Machine-learning estimates, not calculations

formula; symmetry; case; method; remark; result
Ga2O3; C2/m; Bi migration by the interstitial mechanism, β-phase, charge +1; ML-hybrid DFT (HSE06); -; migration barrier 0.8 eV
hexagonal La2O3; No. 164; complex of lithium in an interstitial position and nickel in an interstitial position; ML-predicted hybrid DFT (HSE06); shallow levels aren't counted; transition level above valence band (+2/+1) 2.73 eV
corundum (Al2O3); -; complex of an iodine dopant on an oxygen site and cobalt in an interstitial position; ML-hybrid DFT (HSE06); -; binding energy (positive if they attract) (I_O(+1) + Co_i(-1) → I_O–Co_i(0)) 1.42 eV
HfZrO4; No. 7; complex of a zinc dopant on a hafnium site and a zirconium monovacancy, modeled as an ordered alloy; ML-predicted hybrid DFT (HSE06); shallow levels aren't counted; transition level above valence band (-3/-4) 2.13 eV
monoclinic ZrO2; No. 14; complex of iron in an interstitial position and interstitial oxygen; estimated hybrid DFT (HSE06); -; binding energy (positive if they attract) (Fermi level at the conduction band's bottom) 0.09 eV
GaN; -; complex of a nickel dopant on a gallium site and interstitial nitrogen; estimated hybrid DFT (HSE06); shallow levels aren't counted; transition level above valence band (0/-1) 2.46 eV
bulk 2H-MoS2; -; interstitial vanadium diffusion, q = +2; ML-predicted hybrid DFT (HSE06); -; migration barrier 1.4 eV
cuprite (Cu2O); -; complex of a nickel dopant on a copper site and nickel in an interstitial position; ML-predicted hybrid DFT (HSE06); shallow levels aren't counted; transition level above valence band (0/-1) 1.66 eV
HfO2; Pca21; Be on Hf's site next to a vacancy of Hf; ML-hybrid DFT (HSE06); -; binding energy (positive if they attract) (between neutral defects) 1.84 eV
GeO2; P3121; Mo migration by the interstitial mechanism, α-quartz, charge +2; surrogate hybrid DFT (HSE06); -; migration barrier 1.33 eV
SiC; F-43m; Hf migration by the interstitial mechanism, 3C, charge 0; ML-predicted hybrid DFT (HSE06); -; migration barrier 1.76 eV
ZnO; -; complex of a carbon dopant on a zinc site and a tin dopant on a zinc site; ML-predicted hybrid DFT (HSE06); shallow levels aren't counted; transition level above valence band (+4/+2) 1.23 eV